{"compound": "LiAgCaBr4", "space_group": "#74", "method": "ML-r2SCAN + spin-orbit coupling", "conduction band spin-splitting energy [meV]": 0.0}